ML estimates for materials that may not exist

[ML-r²SCAN] CaPd6Ni6 (No. 71): ωp = 4.04 eV
[ML-r2SCAN+rVV10] cubic BaS (100)/orthorhombic Nb5B6 (010), coincidence cell 2 (remark: this method failed a lab check): work per unit area to separate the interface into two free surfaces = 1.51 J/m²